SnMgAg<sub>2</sub>S<sub>4</sub> in I-4, No. 82, N<sub>S</sub> by ML-r²SCAN with HSE06 band edges (remark: further charges may be stable) -> trap level E<sub>t</sub> − E<sub>v</sub> (-/0) 0.85 eV